compound	symmetry	method	birefringence Δn at 589 nm
C4H4BrN3	Cmce	ML-r²SCAN+rVV10 shifted to the HSE06 gap	0.41
PbPdBr<sub>6</sub>	C2/m	ML-r²SCAN+rVV10 shifted to the HSE06 gap	0.90
Ce<sub>2</sub>Ti<sub>3</sub>PoO<sub>12</sub>	P1	ML-r²SCAN shifted to the HSE06 gap	0.098
C<sub>13</sub>F<sub>22</sub>O<sub>2</sub>	P2<sub>1</sub>	ML-r²SCAN+rVV10 shifted to the HSE06 gap	0.086
MnNb<sub>2</sub>O<sub>6</sub>	P2<sub>1</sub>/c	ML-r²SCAN+U shifted to the HSE06 gap	0.146
KLiCa<sub>2</sub>F<sub>6</sub>	C2/c	ML-r²SCAN shifted to the HSE06 gap	0.0073
MgSiO3	P21/c	ML-r²SCAN shifted to the HSE06 gap	0.0146
C<sub>10</sub>H<sub>16</sub>Ho<sub>2</sub>S<sub>2</sub>	C2/c	ML-r²SCAN+rVV10 shifted to the HSE06 gap	0.161